ML estimates for possibly hypothetical materials

Ag2Mg3S4 (#12), temperature: 300
functional: ML-r2SCAN+rVV10
mean lattice thermal conductivity with one isotope of each element at 300 K by the Boltzmann equation in r2SCAN: 1.07 W/(m K)

Bi3O3S (#148), (14-50) surface
functional: ML-r²SCAN
surface energy: 0.23 J/m2

TbNiIrAs2 (#129)
functional: ML-r²SCAN
remark: 4f levels left out
predicted band gap: 0.00 eV

K2Pd(CO3)2 (#12)
functional: ML-HSE06
electronic permittivity: 2.71

amorphous Si–Sb–Te–Se (17 at.% Si, 19 at.% Sb, 48 at.% Te and 16 at.% Se)
functional: an ML model of a learned potential
density: 4.76 g/cm³

Li3GaI6 (#33)
functional: ML-r²SCAN
hole mass: 2.20 m_e

amorphous Si79Ta18Nb3 oxide
functional: ML-r2SCAN+rVV10
remark: a learned potential made the glass
Young's modulus: 66 GPa

ZrB2 on Si(110)
functional: ML-r²SCAN
interface energy: 1.71 J/m²

YBi2SbS6 (#99)
functional: ML-r²SCAN
energy of formation: -0.81 eV/atom

V2O5(001) covered by W(110)
functional: ML-r2SCAN+rVV10 with HSE06 band edges
electron barrier: 0.37 eV

CaZrO3 (C2/m)
functional: ML-r²SCAN
energy of formation: -3.50 eV/atom

Ca4MgZnSb2N2 (#11), at 300 K
functional: ML-r2SCAN+rVV10
isotopically pure lattice thermal conductivity: 3.3 W/(m K)

ML Bi2Te3 on a Fe(110) electrode
functional: ML-r2SCAN+rVV10 with HSE06 band edges
remark: this method failed a lab check
electron barrier: -0.71 eV

Y2Tl15Br10F11 (#12)
functional: ML-r2SCAN+rVV10
mean electron mass: 0.66 m_e

AlGaSb2(110) contacted by TaS2
functional: ML-r²SCAN
interface energy: 0.07 J/m²

ScNi on AlSb(001)
functional: ML-r²SCAN
interface energy: 0.02 J/m²